Estimates, from a fitted model

compound | ML-estimated in-plane lattice constant [Å]
CsYbBr3 [Pm-3m]: 5.75
OsZn4GaB2 [I4/mcm]: 6.8
Sb3Mo5 [I4/mcm]: 8.5
PbMo0.8W0.2O4 [I41/a]: 5.53
ZrGe2Pt2 [I4/mmm]: 4.08
Be22Mo [Fd-3m]: 8.7
SiTe3 [Pm-3n]: 7.5
BaPr2S4 [I-43d]: 8.9
SnAu2O3F2 [P31m]: 5.38
Cs2LiH6N3 [P42/m]: 7.8
Na3PdF5 [P4/mbm]: 6.7
Co20Sn3B6 [Fm-3m]: 8.9
Eu6Fe13Sn [I4/mcm]: 8.3
CsAu4O5F [P4/mmm]: 6.7
Na2CrF6 [P-62m]: 5.83
TbPIrO [P4/nmm]: 3.91